Calculated results with some random noise added

[approximate r2SCAN] SiC in P63mc, P interstitial in the -1 charge state, 4H: kinetic barrier to long-range diffusion (within the (0 0 1) plane) = 1.27 eV